Estimates for ideal, clean interfaces

P6₃/mcm Zr₅Ge₃ (0001) grown on I4/mmm Gd₂BiO₂ (101) / ML-predicted r2SCAN+rVV10 / work of separation (WoS) 2.3 J m⁻²
P6̄2m tantalum nitride (101̄1) grown on I4/mcm copper dialuminide (101) / ML-predicted r2SCAN+rVV10 / work of separation (WoS) 2.5 J m⁻²
Fm3̄m cobalt(II) oxide (100) grown on Fm3̄m calcium fluoride (110) / ML-predicted r2SCAN+rVV10 / work of separation (WoS) 0.7 J m⁻²
Fm3̄m aluminum (111) grown on P2₁/c lanthanum tantalate (001) / ML-predicted r2SCAN+rVV10 (remark: this method failed a lab check: work of separation) / work of separation (WoS) 0.8 J m⁻²
P6₃/mmc indium monoselenide (0001) grown on Pnma tin monosulfide (100) / ML-predicted r2SCAN+rVV10 / work of separation (WoS) 0.3 J m⁻²
Im3̄m niobium (100) grown on Fm3̄m ceria (111) / ML-predicted r2SCAN+rVV10 (remark: this method failed a lab check: work of separation) / work of separation (WoS) 3.1 J m⁻²
Pmn2₁ tungsten ditelluride (001) grown on P4₂/nmc hafnium oxide (100) / ML-predicted r2SCAN+rVV10 (remark: this method failed a lab check: work of separation) / work of separation (WoS) 0.4 J m⁻²
Pnma BaCu2S2(001) on Imm2 SrSi6N8(010) / ML-predicted r2SCAN+rVV10 / work of separation (WoS) 1.4 J m⁻²